Estimates, from a fitted model

For each compound: ML-estimated formation enthalpy [eV atom⁻¹]; ML-estimated bulk modulus [GPa]; ML-estimated thermal conductivity [W m⁻¹ K⁻¹]
Br$_{3}$N = 0.20 8.0 1.3
TaTi$_{2}$ (Fd-3m) = -0.02 129 13
Br6Rb3Sc = -2.04 13.9 0.66
Fe2.8Si0.2O4 = -1.78 186 5.7
K3Y2H9 = -0.47 26.1 4.1
AsHoS$_{4}$ = -1.00 44.8 2.2
Hf4Zr3C7 = -1.10 231 34
BCl$_{3}$F$_{16}$NaRb$_{3}$ = -1.83 13.6 0.69